Machine-learning estimates, not calculations

* 4H-silicon carbide, W$_{i}$ diffusion, q=+1: ML-estimated HSE06 hybrid DFT migration barrier 2.5 eV